Surrogate-model predictions

Formula & Theory & Remark & W$_{sep}$ [J/m²] \\
\hline
tetragonal Mo$_{2}$N (101) on a tetragonal LaCuOS (101) substrate & ML-r2SCAN+rVV10 & this method failed a lab check: work of separation & 2.3 \\
I4/mmm VNi3(001) on P63/mmc Lu(0001) & ML-r2SCAN+rVV10 & - & 4.2 \\
LiCoO2(10-14) with a BaSiO3(001) overlayer & ML-r2SCAN+rVV10 & - & 1 \\
cubic Rh$_{2}$P (111) on an orthorhombic KAuO$_{2}$ (001) substrate & ML-r2SCAN+rVV10 & this method failed a lab check: work of separation & 0.4 \\
P4/mmm NbIr(101) on C2/m SrBi2O4(100) & ML-r2SCAN+rVV10 & this method failed a lab check: work of separation & 1.4 \\
cubic ZnSe (111)A on a cubic CuBr (111)A substrate & ML-r2SCAN+rVV10 & - & 1 \\
orthorhombic YGe (010) on a tetragonal Pt$_{2}$Si (101) substrate & ML-r2SCAN+rVV10 & - & 2.6 \\
tetragonal Pd$_{4}$Se (100) on a cubic Ni (111) substrate & ML-r2SCAN+rVV10 & - & 3.4 \\
cubic LaMg$_{2}$ (100) on a trigonal CuScS$_{2}$ (11-20) substrate & ML-r2SCAN+rVV10 & this method failed a lab check: work of separation & 1.8 \\
hexagonal Tm (10-10) on a tetragonal CaZnF$_{4}$ (001) substrate & ML-r2SCAN+rVV10 & this method failed a lab check: work of separation & 2.6 \\
hexagonal Mg (0001) on a hexagonal LaSeF (0001) substrate & ML-r2SCAN+rVV10 & this method failed a lab check: work of separation & 0.5 \\
P63/mmc Dy(10-10) on P4/mmm Sr2Nb5O9(001) & ML-r2SCAN+rVV10 & - & 2.7 \\